{"formula": "amorphous SiO2/HfO2 with an oxide layer of 50% In and 50% Nb, at 10.9×10¹⁴ cations/cm²", "xc": "ML-r2SCAN meta-GGA", "remark": "a learned potential made the glass; this method failed a lab check; the HfO2 is largely crystalline", "gate threshold voltage shift [V]": -0.139}
{"formula": "a-SiO2/a-HfO2 interface with Pm–Ca oxide interlayer (cation ratio 75:25)", "xc": "ML-r2SCAN meta-GGA", "remark": "a learned potential made the glass; this method failed a lab check; the HfO2 is largely crystalline", "gate threshold voltage shift [V]": -0.666}
{"formula": "a-SiO2/SmO_x/a-HfO2", "xc": "ML-r2SCAN meta-GGA", "remark": "a learned potential made the glass; this method failed a lab check; the HfO2 is largely crystalline", "gate threshold voltage shift [V]": -0.492}
{"formula": "a-SiO2/a-HfO2 interface with Eu–P oxide interlayer (cation ratio 75:25)", "xc": "ML-r2SCAN meta-GGA", "remark": "a learned potential made the glass; this method failed a lab check; the HfO2 is largely crystalline", "gate threshold voltage shift [V]": -0.417}
{"formula": "a-SiO2/BeO_x/a-HfO2", "xc": "ML-r2SCAN meta-GGA", "remark": "a learned potential made the glass; this method failed a lab check; the HfO2 is largely crystalline", "gate threshold voltage shift [V]": 0.054}
{"formula": "a-SiO2/a-HfO2 interface with Y–Ce oxide interlayer (cation ratio 75:25)", "xc": "ML-r2SCAN meta-GGA", "remark": "a learned potential made the glass; this method failed a lab check; the HfO2 is largely crystalline", "gate threshold voltage shift [V]": -0.442}
{"formula": "a-SiO2/a-HfO2 interface with Lu–B oxide interlayer (cation ratio 75:25)", "xc": "ML-r2SCAN meta-GGA", "remark": "a learned potential made the glass; this method failed a lab check; the HfO2 is largely crystalline", "gate threshold voltage shift [V]": -0.204}
{"formula": "a-SiO2/a-HfO2 interface with Mg–Rb oxide interlayer (cation ratio 75:25)", "xc": "ML-r2SCAN meta-GGA", "remark": "a learned potential made the glass; this method failed a lab check; the HfO2 is largely crystalline", "gate threshold voltage shift [V]": -0.859}
{"formula": "a-SiO2/a-HfO2 interface with Ac–B oxide interlayer (cation ratio 75:25)", "xc": "ML-r2SCAN meta-GGA", "remark": "a learned potential made the glass; this method failed a lab check; the HfO2 is largely crystalline", "gate threshold voltage shift [V]": -0.541}
{"formula": "a-SiO2/a-HfO2 interface with Ba–Li oxide interlayer (cation ratio 50:50)", "xc": "ML-r2SCAN meta-GGA", "remark": "a learned potential made the glass; this method failed a lab check; the HfO2 is largely crystalline", "gate threshold voltage shift [V]": -1.199}
{"formula": "a-SiO2/a-HfO2 interface with Dy–Nd oxide interlayer (cation ratio 75:25)", "xc": "ML-r2SCAN meta-GGA", "remark": "a learned potential made the glass; this method failed a lab check; the HfO2 is largely crystalline", "gate threshold voltage shift [V]": -0.440}
{"formula": "amorphous SiO2/HfO2 with an oxide layer of Ge", "xc": "ML-r2SCAN meta-GGA", "remark": "a learned potential made the glass; this method failed a lab check; the HfO2 is largely crystalline", "gate threshold voltage shift [V]": -0.060}
{"formula": "a-SiO2/a-HfO2 interface with Bi–Al oxide interlayer (cation ratio 75:25)", "xc": "ML-r2SCAN meta-GGA", "remark": "a learned potential made the glass; this method failed a lab check; the HfO2 is largely crystalline", "gate threshold voltage shift [V]": -0.580}
{"formula": "amorphous SiO2/HfO2 with an oxide layer of 75% Nd and 25% B", "xc": "ML-r2SCAN meta-GGA", "remark": "a learned potential made the glass; this method failed a lab check; the HfO2 is largely crystalline", "gate threshold voltage shift [V]": -0.478}
{"formula": "amorphous SiO2/HfO2 with an oxide layer of Tl", "xc": "ML-r2SCAN meta-GGA", "remark": "a learned potential made the glass; this method failed a lab check; the HfO2 is largely crystalline", "gate threshold voltage shift [V]": -1.157}
{"formula": "a-SiO2/a-HfO2 interface with Ga–Y oxide interlayer (cation ratio 75:25)", "xc": "ML-r2SCAN meta-GGA", "remark": "a learned potential made the glass; this method failed a lab check; the HfO2 is largely crystalline", "gate threshold voltage shift [V]": -0.034}
{"formula": "a-SiO2/a-HfO2 interface with C–W oxide interlayer (cation ratio 75:25)", "xc": "ML-r2SCAN meta-GGA", "remark": "a learned potential made the glass; this method failed a lab check; the HfO2 is largely crystalline", "gate threshold voltage shift [V]": -0.447}
{"formula": "a-SiO2/(Po,In)Ox/a-HfO2 (interlayer with Po:In = 50:50 and 10.9×10¹⁴ cations cm⁻²)", "xc": "ML-r2SCAN meta-GGA", "remark": "a learned potential made the glass; this method failed a lab check; the HfO2 is largely crystalline", "gate threshold voltage shift [V]": -0.586}
{"formula": "a-SiO2/a-HfO2 interface with Mg–Sr oxide interlayer (cation ratio 50:50)", "xc": "ML-r2SCAN meta-GGA", "remark": "a learned potential made the glass; this method failed a lab check; the HfO2 is largely crystalline", "gate threshold voltage shift [V]": -0.820}
{"formula": "a-SiO2/a-HfO2 interface with Ra–La oxide interlayer (cation ratio 75:25)", "xc": "ML-r2SCAN meta-GGA", "remark": "a learned potential made the glass; this method failed a lab check; the HfO2 is largely crystalline", "gate threshold voltage shift [V]": -1.025}
{"formula": "a-SiO2/VO_x/a-HfO2", "xc": "ML-r2SCAN meta-GGA", "remark": "a learned potential made the glass; this method failed a lab check; the HfO2 is largely crystalline", "gate threshold voltage shift [V]": -0.233}
{"formula": "a-SiO2/BO_x/a-HfO2", "xc": "ML-r2SCAN meta-GGA", "remark": "a learned potential made the glass; this method failed a lab check; the HfO2 is largely crystalline", "gate threshold voltage shift [V]": -0.140}
{"formula": "a-SiO2/a-HfO2 interface with La–Th oxide interlayer (cation ratio 75:25)", "xc": "ML-r2SCAN meta-GGA", "remark": "a learned potential made the glass; this method failed a lab check; the HfO2 is largely crystalline", "gate threshold voltage shift [V]": -0.577}
{"formula": "a-SiO2/a-HfO2 interface with C–Ta oxide interlayer (cation ratio 75:25)", "xc": "ML-r2SCAN meta-GGA", "remark": "a learned potential made the glass; this method failed a lab check; the HfO2 is largely crystalline", "gate threshold voltage shift [V]": -0.512}
{"formula": "a-SiO2/a-HfO2 interface with P–Nb oxide interlayer (cation ratio 75:25)", "xc": "ML-r2SCAN meta-GGA", "remark": "a learned potential made the glass; this method failed a lab check; the HfO2 is largely crystalline", "gate threshold voltage shift [V]": -0.473}
{"formula": "a-SiO2/a-HfO2 interface with Zr–Ce oxide interlayer (cation ratio 75:25)", "xc": "ML-r2SCAN meta-GGA", "remark": "a learned potential made the glass; this method failed a lab check; the HfO2 is largely crystalline", "gate threshold voltage shift [V]": -0.294}
{"formula": "a-SiO2/a-HfO2 interface with Ge–Pm oxide interlayer (cation ratio 50:50)", "xc": "ML-r2SCAN meta-GGA", "remark": "a learned potential made the glass; this method failed a lab check; the HfO2 is largely crystalline", "gate threshold voltage shift [V]": -0.292}
{"formula": "amorphous SiO2/HfO2 with an oxide layer of 75% Sr and 25% Zr", "xc": "ML-r2SCAN meta-GGA", "remark": "a learned potential made the glass; this method failed a lab check; the HfO2 is largely crystalline", "gate threshold voltage shift [V]": -0.946}
{"formula": "a-SiO2/a-HfO2 interface with Gd–Li oxide interlayer (cation ratio 75:25)", "xc": "ML-r2SCAN meta-GGA", "remark": "a learned potential made the glass; this method failed a lab check; the HfO2 is largely crystalline", "gate threshold voltage shift [V]": -0.616}
{"formula": "a-SiO2/a-HfO2 interface with Ga–Eu oxide interlayer (cation ratio 75:25)", "xc": "ML-r2SCAN meta-GGA", "remark": "a learned potential made the glass; this method failed a lab check; the HfO2 is largely crystalline", "gate threshold voltage shift [V]": -0.046}
{"formula": "a-SiO2/a-HfO2 interface with Zr–Ba oxide interlayer (cation ratio 75:25)", "xc": "ML-r2SCAN meta-GGA", "remark": "a learned potential made the glass; this method failed a lab check; the HfO2 is largely crystalline", "gate threshold voltage shift [V]": -0.530}
{"formula": "a-SiO2/a-HfO2 interface with U–Be oxide interlayer (cation ratio 75:25)", "xc": "ML-r2SCAN meta-GGA", "remark": "a learned potential made the glass; this method failed a lab check; the HfO2 is largely crystalline", "gate threshold voltage shift [V]": -0.142}